Calculated results with some random noise added

compound  symmetry  case  theory  remark  result
wurtzite AlN  -  Si on the Al site next to a vacant Al site  approximate HSE06  v_Al can rearrange into a lower defect  binding energy (positive if they attract) (Si_Al(+1) + v_Al(+1) → Si_Al–v_Al(+2)) -0.32 eV
4H-SiC  P63mc  complex of a single O atom replacing C and one Si atom in place of a host C atom at nearest-neighbour separation  approximate HSE06  -  binding energy (Fermi level at the conduction band's bottom) 1 eV
polar orthorhombic HfO2  -  F on the O sublattice as a nearest neighbour of N substituting for O  approximate HSE06  -  binding energy of the complex formed via F_O(+1) + N_O(+1) → F_O–N_O(+2) -0.02 eV
HfZrO4  Pc  substitutional W on the Hf site directly beside Si on the Hf sublattice, an ordered alloy  approximate HSE06  -  binding energy (positive if they attract) (Si_Hf(0) + W_Hf(-1) → Si_Hf–W_Hf(-1)) 0.28 eV